Calculated results with some random noise added

## zircon-type hafnium orthosilicate, P-vacancy pair ($\mathrm{P_{Si}}$–$\mathrm{V_{Si}}$)
approximate HSE06 results
remark: P_Si–v_Si(+1) can rearrange into a lower defect; P_Si–v_Si can rearrange into a lower defect
charge-state transition level (+1/0) referenced to the VBM: 1.88 eV

## 2H-WS2 [P63/mmc], C on S's site next to Ta on W's site
approximate HSE06 results
charge-state transition level (-1/-2) referenced to the VBM: 0.8 eV

## ZrSiO4 [I41/amd], vacancy of Si next to interstitial H
approximate HSE06 results
remark: the host may rearrange around v_Si–H_i(+1); the host may rearrange around v_Si–H_i(0)
charge-state transition level (+1/0) referenced to the VBM: 1.83 eV

## indium(III) phosphide, O-vacancy pair ($\mathrm{O_{P}}$–$\mathrm{V_{In}}$)
approximate HSE06 results
remark: O_P–v_In(+2) can rearrange into a lower defect; O_P–v_In can rearrange into a lower defect; the host may rearrange around O_P–v_In(+2)
charge-state transition level (+2/0) referenced to the VBM: -0.04 eV

## alpha-Al2O3 [R-3c], C on O's site next to Cl on O's site
approximate HSE06 results
remark: C_O–Cl_O(-1) has rearranged away from the named sites
charge-state transition level (0/-1) referenced to the VBM: 4.93 eV

## monoclinic zirconium dioxide, Si-vacancy pair ($\mathrm{Si_{Zr}}$–$\mathrm{V_{Zr}}$)
approximate HSE06 results
remark: the host may rearrange around Si_Zr–v_Zr(0); Si_Zr–v_Zr(-4) may not be converged
charge-state transition level (0/-4) referenced to the VBM: 1.72 eV

## silicon, Ga-Cr pair ($\mathrm{Ga_{Si}}$–$\mathrm{Cr_{i}}$)
approximate HSE06 results
charge-state transition level (+1/0) referenced to the VBM: 0.35 eV

## beta-Si3N4 [P63/m], C on N's site next to interstitial H
approximate HSE06 results
charge-state transition level (0/-2) referenced to the VBM: 4.89 eV

## 2H-molybdenum disulphide, F-Re pair ($\mathrm{F_{S}}$–$\mathrm{Re_{Mo}}$)
approximate HSE06 results
charge-state transition level (+1/0) referenced to the VBM: 0.09 eV

## beta-gallium(III) oxide [C2/m], Al-Be pair ($\mathrm{Al_{Ga}}$–$\mathrm{Be_{Ga}}$)
approximate HSE06 results
charge-state transition level (+1/0) referenced to the VBM: 0.57 eV

## alpha-quartz silicon dioxide, Hf-Zr pair ($\mathrm{Hf_{Si}}$–$\mathrm{Zr_{Si}}$)
approximate HSE06 results
charge-state transition level (0/-1) referenced to the VBM: 6.6 eV

## hexagonal lanthana [P$\bar{3}$m1], F-N pair ($\mathrm{F_{O}}$–$\mathrm{N_{O}}$)
approximate HSE06 results
remark: F_O–N_O(+1) is lower with its parts further apart
charge-state transition level (+1/0) referenced to the VBM: 2.14 eV